Estimates for ideal, clean interfaces

According to surrogate r2SCAN+rVV10, WP2(010) grown on CuAl2(101) has a work of separation of 1.76 J/m². According to surrogate r2SCAN+rVV10, tetragonal MoO2(001) grown on Fe3Al2Si4(010) has a work of separation of 2.39 J/m². According to surrogate r2SCAN+rVV10, HfMo2(110) grown on ZrB12(100) has a work of separation of 5.28 J/m². At the surrogate r2SCAN+rVV10 level, Bi3Se4(0001) grown on NbGa3(112) shows a work of separation of 1.23 J/m². According to surrogate r2SCAN+rVV10, BaPd(010) grown on HfPdSn(110) (remark: this method failed a lab check: work of separation) has a work of separation of 1.78 J/m². At the surrogate r2SCAN+rVV10 level, Sc5Ge3(10-11) grown on Bi2Te3(0001) (remark: this method failed a lab check: work of separation) shows a work of separation of 1.52 J/m². According to surrogate r2SCAN+rVV10, F-43m AlP(110) on P4/nmm SnO(001) has a work of separation of 0.54 J/m². According to surrogate r2SCAN+rVV10, I4/mmm TiH2(101) on P4/mmm NbIr(100) has a work of separation of 3.84 J/m². At the surrogate r2SCAN+rVV10 level, Ti3AlC(100) grown on BaNb4O6(001) shows a work of separation of 3.63 J/m². At the surrogate r2SCAN+rVV10 level, Ag2ZnSnS4(001) grown on RuS2(100) shows a work of separation of 0.82 J/m². According to surrogate r2SCAN+rVV10, monoclinic ZrO2(110) grown on KLaTe2(10-11) has a work of separation of 0.57 J/m². According to surrogate r2SCAN+rVV10, LaRu2(111) grown on Ti2GaN(0001) has a work of separation of 3.06 J/m². At the surrogate r2SCAN+rVV10 level, Rh(001) on Pt-ended PtCoO2(0001) (delafossite structure) (remark: this method has passed no lab check, and failed one on pairs that react) shows a work of separation of 5.55 J/m². According to surrogate r2SCAN+rVV10, Ti5Si4(101) grown on ZrC(100) has a work of separation of 2.46 J/m². According to surrogate r2SCAN+rVV10, R-3c Ni3C(01-12) on Fm-3m Li3Sb(110) (remark: this method failed a lab check: work of separation) has a work of separation of 2.32 J/m². At the surrogate r2SCAN+rVV10 level, TaN(11-20) [P-62m] grown on Ta2N(11-2-1) shows a work of separation of 3.87 J/m². According to surrogate r2SCAN+rVV10, MoSe2(0001) grown on PdF4(100) has a work of separation of 0.82 J/m². According to surrogate r2SCAN+rVV10, Fe3Al(100) grown on Ni3Sn4(001) has a work of separation of 3.72 J/m². According to surrogate r2SCAN+rVV10, P63/mmc Ho(0001) on Pm-3m HfRu(100) has a work of separation of 4.21 J/m². At the surrogate r2SCAN+rVV10 level, the BeAl2O4(100)–Tl(0001) interface (remark: this method failed a lab check: a work of adhesion's change between two substrates) shows a work of separation of 0.89 J/m². According to surrogate r2SCAN+rVV10, P63/mmc Cd(0001) on Pnma CaTiO3(100) (remark: this method failed a lab check: work of separation) has a work of separation of 0.56 J/m². According to surrogate r2SCAN+rVV10, Ta6S(100) grown on LiB3O5(100) (remark: this method failed a lab check: work of separation) has a work of separation of 0.95 J/m². According to surrogate r2SCAN+rVV10, Pbcn MgNb2O6(100) on R-3 CaPdF6(01-12) has a work of separation of 0.81 J/m². According to surrogate r2SCAN+rVV10, V(110) grown on wurtzite CuI(11-20) (remark: this method failed a lab check: work of separation) has a work of separation of 1.82 J/m².